Estimated by a model fitted to DFT

| crystal | theory | remark | W$_{sep}$ [J/m²] |
|---|---|---|---|
| P213 PtAl(100) on Fd-3m LaRu2(100) | ML-r2SCAN+rVV10 | - | 2.96 |
| hexagonal Nb$_{3}$S$_{4}$(10$\bar{1}$0) on hexagonal Co(10$\bar{1}$1) | ML-r2SCAN+rVV10 | - | 1.86 |
| rock-salt PaAs(100) on L12 CuAu$_{3}$(111) | ML-r2SCAN+rVV10 | - | 2.04 |
| orthorhombic MgTe$_{2}$O$_{5}$(001) on orthorhombic Ag$_{2}$O$_{3}$(010) | ML-r2SCAN+rVV10 | - | 1.79 |
| Fm-3m Ag(111) on I-42d CuBSe2(110) | ML-r2SCAN+rVV10 | this method failed a lab check: work of separation | 0.62 |
| cubic RhSi(110) on tetragonal CoGa$_{3}$(100) | ML-r2SCAN+rVV10 | - | 2.42 |
| cubic YH$_{2}$(110) on rhombohedral RbIO$_{3}$(11$\bar{2}$0) | ML-r2SCAN+rVV10 | this method failed a lab check: work of separation | 2.41 |
| orthorhombic Ru$_{2}$Si(010) on orthorhombic ThS$_{2}$(100) | ML-r2SCAN+rVV10 | this method failed a lab check: work of separation | 1.66 |